Approximate values: calculated results with some random noise added.

For a system consisting of C on N's site next to Ge on Si's site in beta-Si3N4 (P63/m), the approximate PBE0 E(+1/0) - E_VBM is 2.0 eV.
Checked the approximate r²SCAN E(0/-1) - E_VBM for a Sn substitutional on Hf adjacent to a vacancy on the Hf sublattice (Sn(Hf)–V(Hf)) in monoclinic HfO₂ (P2₁/c) (remark: the host may rearrange around Sn_Hf–v_Hf(0); the host may rearrange around Sn_Hf–v_Hf(-1); Sn_Hf–v_Hf can rearrange into a lower defect) and got 0.54 eV.
[approximate r²SCAN] The E(0/-1) - E_VBM for a Mg substitutional on Al adjacent to a vacancy on the O sublattice (Mg(Al)–V(O)) in rhombohedral LaAlO₃ is 2.99 eV.
The approximate HSE06 E(-1/-2) - E_VBM for a Fe substitutional on Ti (Fe(Ti)) in antiferrodistortive SrTiO₃ (remark: sensitive to the host's soft mode; the perfect host can distort, which the reference lacks) is 3.44 eV.
In this work, the E(+3/+2) - E_VBM for Hf on Y's site next to Si on Y's site in cubic Y2O3 (Ia-3) at the approximate PBE0 level is 0.4 eV.
Approximate PBE0 | a S substitutional on O adjacent to a W substitutional on Hf (S(O)–W(Hf)) in monoclinic HfO₂ (remark: some electrons of S_O–W_Hf(-3) may be the host's own; some electrons of S_O–W_Hf(-4) may be the host's own; a level of S_O–W_Hf may be missing) | E(-3/-4) - E_VBM | 5.86 eV
Within approximate HSE06, the E(+1/0) - E_VBM for a B substitutional on Si adjacent to a Mg substitutional on Si (B(Si)–Mg(Si)) in beta-Si₃N₄ (remark: the host may rearrange around B_Si–Mg_Si(+1)) comes to 0.41 eV.
With the approximate PBE0 functional, the E(0/-2) - E_VBM for a W substitutional on Hf adjacent to a vacancy on the Zr sublattice (W(Hf)–V(Zr)) in ordered Hf₀.₅Zr₀.₅O₂ (Pc, alloy with ordered site occupancy) (remark: a level of W_Hf–v_Zr may be missing) works out to 2.23 eV.
The approximate r²SCAN E(-1/-2) - E_VBM for Ca on Al's site next to Zr on Al's site in wurtzite AlN (P63mc) (remark: at or just beyond a band edge in HSE06) is about 5.3 eV.
The approximate HSE06 result for the E(+2/0) - E_VBM of B on Ga's site next to F on N's site in wurtzite GaN (P63mc) is about 2.9 eV.
For a system consisting of Hf on In's site next to interstitial O in bixbyite In2O3 (Ia-3), the approximate PBE0 E(+1/-1) - E_VBM is about 1.75 eV.
At the approximate HSE06 level, the E(-1/-2) - E_VBM for a Cl substitutional on O adjacent to a Si substitutional on Al (Cl(O)–Si(Al)) in alpha-Al₂O₃ (remark: Cl_O–Si_Al(-2) has rearranged away from the named sites; the host may rearrange around Cl_O–Si_Al(-2)) is about 8.0 eV.
When a Ti substitutional on Hf adjacent to an O interstitial (Ti(Hf)–Oᵢ) in polar orthorhombic HfO₂ (Pca2₁) is treated with approximate HSE06, the E(-3/-4) - E_VBM is 5.7 eV.
